## BaY2Te4 [Cm]
ML-r2SCAN+rVV10, averaged at 300 K results
avg. mh*: 0.5 m_e